# A fitted model's guesses for known or invented materials

formula  functional  remark  Young's modulus [GPa]
a-W21Mo7B24N48 (at.%)  ML-DFT (r2SCAN)  a learned potential made the glass; the modulus is about 15% above a fully relaxed glass's  184
amorphous Ga60H17Te23  ML-r2SCAN+rVV10  a learned potential made the glass  52.8
a-(Al2O3)0.617(ZrO2)0.233(La2O3)0.05(HfO2)0.1  ML-r2SCAN+rVV10  a learned potential made the glass  144
amorphous Sb6Ge94  ML-r2SCAN+rVV10  a learned potential made the glass  73